ML-r2SCAN with hybrid band edges predicts that a GaN channel with an amorphous Be2In2O5 dielectric (remark: a learned potential made the glass; this method failed a lab check) has a CBO (Be2In2O5 relative to GaN) of -0.55 eV.